At the ML-DFT-r2SCAN level, MgRh4Ag3 in P4/mmm shows a reflectivity at 650 nm of 66.7 %.
According to ML-DFT-r2SCAN, Ba2Nb2O5F in P4/mmm has a reflectivity at 650 nm of 34.5 %.
According to ML-DFT-r2SCAN, MgAu4Al3 in Pmm2 has a reflectivity at 650 nm of 73.1 %.
At the ML-DFT-r2SCAN level, Mn8Fe36B25 in Amm2 shows a reflectivity at 650 nm of 55.6 %.
At the ML-DFT-r2SCAN level, Pr2MgNi2 in P4/mbm shows a reflectivity at 650 nm of 61.2 %.
At the ML-DFT-r2SCAN level, DyPtSc4 in C2/m shows a reflectivity at 650 nm of 53.9 %.
At the ML-DFT-r2SCAN level, La3B2C3 in P2/m shows a reflectivity at 650 nm of 31.8 %.
At the ML-DFT-r2SCAN level, AgNi2MnO6 in R3 shows a reflectivity at 650 nm of 28.4 %.
According to ML-DFT-r2SCAN, TiCo4Ga in F-43m has a reflectivity at 650 nm of 61.4 %.
At the ML-DFT-r2SCAN level, Rh2MnIr2 in C2/m shows a reflectivity at 650 nm of 73.4 %.
According to ML-DFT-r2SCAN, Cu3AgZn2 in C2/m has a reflectivity at 650 nm of 93.0 %.
At the ML-DFT-r2SCAN level, SrY4Al5 in P4/mmm shows a reflectivity at 650 nm of 60.1 %.